crystal, space group, system, theory, remark, result
a-Zr₀.₆₂La₀.₃₈OxNy (N/(N+O) = 0.4), -, -, ML-r2SCAN+rVV10, a learned potential made the glass, density 5.77 g/cm³
AgRhO₂, "R3̄m, no. 166", fluorine on the silver site, ML-r2SCAN with HSE06 band edges, further charges may be stable, transition level above valence band (+1/0) 0.62 eV
a-In₀.₇₄Sn₀.₁₇Zn₀.₀₉O₁.₅₄, -, -, ML-r2SCAN+rVV10, a learned potential made the glass, formation energy -1.76 eV/atom
"MgPSe₃(0001)/δ-NbN(100), lattice match 2", -, -, ML-r2SCAN+rVV10, this method failed a lab check, work of separation 0.82 J/m²